Machine-learning estimates, not calculations

surrogate r²SCAN+rVV10 predicts that a film of hexagonal TaSi2(10-10) on tetragonal ZnF2(100) (remark: this method failed a lab check: work of separation) has a work of separation of 1.7 J m-2. surrogate r²SCAN+rVV10 predicts that a film of orthorhombic PtGe(001) on tetragonal Zr5Te4(100) has a work of separation of 1.2 J m-2. surrogate r²SCAN+rVV10 gives a film of hexagonal MoTe2(0001) on rhombohedral Sr3P2O8(0001) a work of separation of 0.3 J m-2. surrogate r²SCAN+rVV10 predicts that Fd-3m Si(110) on F-43m NbRuSb(110) has a work of separation of 2.7 J m-2.